None of the values below was calculated or measured; each is a machine-learned estimate of what the named method would yield. Some random noise has been added.

Within estimated r2SCAN, the minimum segregation energy (interface minus semiconductor interior, at the most favourable site) for the LaSi/Ge(001) heterointerface hosting the Ru interstitial (remark: an idealized interface) comes to -2.5 eV.
Checked the estimated r2SCAN segregation energy for the Bi-on-Si substitution at an interface site in the Zr2Cu/Si(111) stack (remark: an idealized interface) and got -1.57 eV.
Estimated r2SCAN predicts the bulk-to-interface segregation energy for an interstitial O atom at the junction of Re (hcp) and Si(001) (remark: an idealized interface) to be -1.0 eV.
The segregation energy (minimum dopant energy over interface sites minus its energy within the semiconductor) that estimated r2SCAN assigns to one Te atom in place of a host Si atom at the Mo3Ge/Si(110) interface (remark: an idealized interface) is about -2.0 eV.
Next is one Fe atom in an interstitial position sitting between the V3Ge film and the Si(001) surface (remark: an idealized interface), where estimated r2SCAN puts the interface segregation energy at -1.8 eV.
Estimated segregation energy (final minus initial energy as the dopant leaves the semiconductor interior for the best interface site) for an extra Nb atom between lattice sites at the ErPt3/SiGe(001) interface (remark: an idealized interface) (estimated r2SCAN): -2.5 eV.
This section concerns an extra Ag atom between lattice sites at the plane of contact between amorphous Al0.5Ca0.5O0.91N0.23 and Si3Ge(001) (remark: an idealized interface; a learned potential made the glass), whose best-site segregation energy (interface minus semiconductor interior) in estimated r2SCAN is -1.2 eV.
